# Predictions of a model fitted to DFT for possibly hypothetical materials (not first-principles results)

compound  space group  case  functional  κ_lat (grain size 100 nm) [W/(m·K)]
O6 Sb1 Sc1 Ti1  Cmcm, orthorhombic  at 300 K  ML-r²SCAN  8.0
Ag2YAlTe4  I-4  at 300 K  ML-r2SCAN+rVV10  0.400
Ba2 Cd2 Cr7 Ga2 O22 Sn2  P-3m1, trigonal  at 300 K  ML-r2SCAN+U  3.50
As3 La1 Mg3  P3m1, trigonal  at 300 K  ML-r2SCAN+rVV10  2.81